Approximate values from a learned model for possibly hypothetical materials (not calculations):

compound; space group; theory; cohesive energy [eV/atom]
Ge3 O10 Sr4; Cmce; ML-r2SCAN+rVV10; 5.5
As1 Ni8 Sn2; C2/m; ML-r²SCAN; 4.3
Cu4 Mg3 Ta1; R-3m; ML-r²SCAN; 3.6
Sc8GaPt5; I-4; ML-r²SCAN; 5.6
Sc3 Sr2; P4/mmm; ML-r²SCAN; 3.0
La1 Ni4 Si1; Pnma; ML-r²SCAN; 5.0
C4 Mo4 P8 Sc2 V5 Zr1; Cmmm; ML-r²SCAN; 5.7
Pd1 Sn1 V2; P2_1/m; ML-r²SCAN; 4.4
Ca8 Ni9 Ru3; P-1; ML-r²SCAN; 3.9
Pt9 Rh3 Y4; I4/mmm; ML-r²SCAN; 6.2
Al2 Au1 Rh1 Sr2 Y2; R-3; ML-r²SCAN; 4.0
B1 K1 S3 Sr1; Pnma; ML-r²SCAN; 4.4
Mg3Au12Ag; P4/mmm; ML-r²SCAN; 3.3
CrIn5Fe; P4/mmm; ML-r²SCAN; 2.8
Ba1 Ca1 Mn2 N4; P-3m1; ML-r²SCAN; 4.4
La6 Lu12 Mn46 Pd3 Ti3; P4mm; ML-r²SCAN; 3.8
Ce2 O2 S1; P-3m1; ML-r²SCAN; 6.7
Ca3 In1 Sb3; Imm2; ML-r2SCAN+rVV10; 3.5
Ba7CaBi16O48; P-31m; ML-r²SCAN; 4.1
In3O2; P-421m; ML-r²SCAN; 3.7
N2 Nb1 Pd2 Ti3; P2/c; ML-r²SCAN; 5.9
Rh2 Ti1 V1; P4/mmm; ML-r²SCAN; 5.8
C20H18BaN8O10; P-1; ML-r2SCAN+rVV10; 5.0
Ir1 Sc6 Sn2; P-62m; ML-r²SCAN; 4.9